Estimated by a model fitted to DFT

Calculations on orthorhombic SrSn (111) with an orthorhombic Y3Ge4 (001) overlayer with ML-r2SCAN+rVV10 yield a work of separation of 1.3 J/m2.